Estimates, from a fitted model

For each compound: ML-estimated Debye temperature θ_D [kelvin]; ML-estimated energy of formation [eV per atom]
B2PW5: 410 -0.27
Rb₄HfS₄: 160 -1.60
SiNi2SbTe2: 250 -0.31
ErOs₂: 270 -0.31
Ta₇.₁Ni₁.₉P₄: 360 -0.78
Fe3CoB4: 710 -0.36
SnHg₃N: 110 0.22
In₁₀Na₅S₂₅V₃: 240 -0.89